{"compound": "Na6ScTa7Ga3Pd", "space_group": "#1", "method": "ML-r²SCAN", "bulk elastic modulus [GPa]": 34.8}
{"compound": "Sn on a diamond (111) substrate", "method": "ML-r²SCAN", "interfacial energy σ [J/m^2]": 3.46}